At the ML-r2SCAN level, LaMgRu [Immm] shows a predicted band gap of 0.00 eV.